Estimates, from a fitted model

ML-estimated band gap [eV]:
Hg₃Al₁₄TeAs₁₂O₉, 1.5
AgInMg₂S₄, 2.8
cubic Mg₀.₈₇Ca₀.₁₃S (Fm3̄m, #225), 4.8
Cd0.95Zn0.05Rb2SiS4, 3.4
SbNbTe₁.₉₂S₀.₀₈O₇, 3.0
Nd2SnMnO6, 2.6
Ba₄Ho₂Te₁.₉₉Se₀.₀₁S₅, 2.3
La₃InGe₀.₅S₆.₄Se₀.₆, 2.5